Estimates for ideal, clean interfaces

| formula | method | remark | result |
|---|---|---|---|
| P63/mmc Re(10-10) deposited on Cmce Ga(100) | estimated r²SCAN+rVV10 | - | separation work 3.48 J/m2 |
| Fm-3m HfC(100) deposited on P212121 As2O5(100) | estimated r²SCAN+rVV10 | this method failed a lab check: work of separation | separation work 2.31 J/m2 |
| I4/mmm NbGa3(101) deposited on P4/mbm Nb3Si2(100) | estimated r²SCAN+rVV10 | - | separation work 3.66 J/m2 |
| Fd-3m ScNi2(100) deposited on P42/nmc Nb4O5(100) | estimated r²SCAN+rVV10 | - | separation work 4.2 J/m2 |
| R-3c LaAlO3(01-12) on Fm-3m SrS(100) | estimated r²SCAN+rVV10 | - | separation work 0.67 J/m2 |
| Im-3m Cr(110) deposited on I4/mcm Hf2Si(211) | estimated r²SCAN+rVV10 | - | separation work 3.59 J/m2 |
| P-3m1 PtSe2(0001) deposited on Pm-3m Na3OCl(100) | estimated r²SCAN+rVV10 | this method failed a lab check: work of separation | separation work 0.49 J/m2 |
| Pm-3m LaCd(111) deposited on P3121 GaAsO4(0001) | estimated r²SCAN+rVV10 | this method failed a lab check: work of separation | separation work 3.31 J/m2 |
| Pm-3m RuAl(100) deposited on Pm-3n Nb3Au(100) | estimated r²SCAN+rVV10 | - | separation work 5.52 J/m2 |
| Fm-3m TiN(100) on P6/mmm ThIr5(10-10) | estimated r²SCAN+rVV10 | - | separation work 2.41 J/m2 |
| B-terminated YB2(0001) covered by Li(110) | estimated r²SCAN+rVV10 | this method has passed no lab check, and failed one on pairs that react | ideal work of separation (W_sep) 4.13 J/m2 |
| P-6m2 WN(10-12) on Fd-3m Si(110) | estimated r²SCAN+rVV10 | this method failed a lab check: work of separation | separation work 3.59 J/m2 |